Estimated by a model fitted to DFT

ML-HSE run on wurtzite zinc oxide (P6_3mc, hexagonal), substitutional N on the O site neighboring substitutional Y on the Zn site finished: E_bind (neutral pair from neutral constituents, energy cost of separating the pair) = 1.81 eV
surrogate HSE run on tungstenite (tungsten disulfide) (P6_3/mmc, hexagonal), substitutional Re on the W site neighboring substitutional Ta on the W site finished: E_bind ((Re_W-Ta_W)^{×} from Re_W^{•} + Ta_W′, energy cost of separating the pair) = 0.43 eV
surrogate HSE run on alpha-quartz silica, substitutional K on the Si site neighboring the O self-interstitial finished: E_bind ((K_Si-O_i)^{••} from K_Si^{•} + O_i^{•}, energy cost of separating the pair) = 2.45 eV
ML-predicted HSE run on diamond-cubic Ge (Fd-3m), interstitial Cu next to interstitial H finished: E_bind (neutral pair from neutral constituents, energy cost of separating the pair) = 1.52 eV
ML-HSE run on rhombohedral lanthanum aluminate (R-3c, rhombohedral), substitutional Sn on the La site neighboring H at an interstitial site finished: E_bind ((Sn_La-H_i)^{×} from Sn_La′ + H_i^{•}, energy cost of separating the pair) = 1.06 eV
ML-estimated HSE run on α-gallium nitride, substitutional Fe on the Ga site neighboring O at an interstitial site finished: E_bind ((Fe_Ga-O_i)′′ from Fe_Ga^{×} + O_i′′, energy cost of separating the pair) = 0.42 eV
estimated HSE run on tetragonal strontium titanate (I4/mcm, tetragonal), substitutional Fe on the Sr site neighboring substitutional Sn on the Sr site finished: E_bind (E_F = E_v + E_g/2, energy cost of separating the pair) = 0.14 eV
ML-predicted HSE run on CuAu-type In0.5Ga0.5As, substitutional Cl on the As site neighboring substitutional S on the As site, ordered arrangement of the alloy atoms finished: E_bind ((Cl_As-S_As)^{•} from Cl_As^{×} + S_As^{•}, energy cost of separating the pair) = 0.26 eV
ML-estimated HSE run on zinc blende Si0.5Ge0.5, substitutional As on the Ge site neighboring substitutional As on the Si site, ordered arrangement of the alloy atoms finished: E_bind (neutral pair from neutral constituents, energy cost of separating the pair) = 0.44 eV
ML-estimated HSE run on cubic boron arsenide, substitutional Cl on the As site neighboring a missing As atom finished: E_bind (n-type limit, E_F = E_c, energy cost of separating the pair) = 0.89 eV
estimated HSE run on IGZO (P2/m, monoclinic), substitutional Hf on the Zn site neighboring a missing Ga atom, ordered arrangement of the alloy atoms finished: E_bind (neutral pair from neutral constituents, energy cost of separating the pair) = 4.57 eV
surrogate HSE run on alpha-calcium fluoride, substitutional Cu on the Ca site neighboring substitutional Li on the Ca site finished: E_bind ((Cu_Ca-Li_Ca)^{•} from Cu_Ca^{•} + Li_Ca^{×}, energy cost of separating the pair) = 0.78 eV
ML-predicted HSE run on zinc-blende GaAs (F-43m), Nb on Ga's site next to Ta on Ga's site finished: E_bind ((Nb_Ga-Ta_Ga)^{••} from Nb_Ga^{•} + Ta_Ga^{•}, energy cost of separating the pair) = 0.15 eV
ML-estimated HSE run on molybdenite (molybdenum disulfide) (P6_3/mmc, hexagonal), substitutional Ga on the S site neighboring substitutional P on the S site finished: E_bind ((Ga_S-P_S)′′ from Ga_S′ + P_S′, energy cost of separating the pair) = -0.1 eV
estimated HSE run on monoclinic hafnium oxide, substitutional Be on the Hf site neighboring Cu at an interstitial site finished: E_bind (neutral pair from neutral constituents, energy cost of separating the pair) = 7.19 eV
ML-HSE run on hexagonal boron nitride, substitutional Re on the B site neighboring substitutional Ti on the B site finished: E_bind ((Re_B-Ti_B)^{×} from Re_B^{×} + Ti_B^{×}, energy cost of separating the pair) = 1.34 eV
ML-predicted HSE run on diamond (carbon), substitutional Sb neighboring H at an interstitial site finished: E_bind (neutral pair from neutral constituents, energy cost of separating the pair) = 2.54 eV
ML-HSE run on cubic scandium oxide (Ia-3, cubic), missing Sc atom neighboring Na at an interstitial site finished: E_bind ((v_Sc-Na_i)^{•} from v_Sc^{×} + Na_i^{•}, energy cost of separating the pair) = 1.38 eV
ML-HSE run on beta-silicon nitride, substitutional Be on the Si site neighboring substitutional C on the Si site finished: E_bind ((Be_Si-C_Si)^{×} from Be_Si^{×} + C_Si^{×}, energy cost of separating the pair) = 1.43 eV
ML-HSE run on β-gallium oxide (C2/m, monoclinic), substitutional W on the Ga site neighboring the Ga self-interstitial finished: E_bind ((W_Ga-Ga_i)^{•••} from W_Ga^{×} + Ga_i^{•••}, energy cost of separating the pair) = 0.66 eV
estimated HSE run on m-zirconia, substitutional Ca on the Zr site neighboring substitutional In on the Zr site finished: E_bind ((Ca_Zr-In_Zr)′′′ from Ca_Zr′′ + In_Zr′, energy cost of separating the pair) = -0.27 eV
ML-HSE run on alpha-alumina, substitutional Si on the O site neighboring vanadium at an interstitial site finished: E_bind ((Si_O-vanadium_i)^{••••••••} from Si_O^{••••••} + vanadium_i^{••}, energy cost of separating the pair) = -2.51 eV
ML-estimated HSE run on zinc blende ZnSe (F-43m, cubic), substitutional Li on the Zn site neighboring substitutional Na on the Zn site finished: E_bind ((Li_Zn-Na_Zn)′ from Li_Zn′ + Na_Zn′ + h⁺, energy cost of separating the pair) = -0.05 eV
ML-predicted HSE run on rutile (titanium dioxide), substitutional Lu on the Ti site neighboring C at an interstitial site finished: E_bind ((Lu_Ti-C_i)′′ from Lu_Ti′ + C_i′, energy cost of separating the pair) = 0.15 eV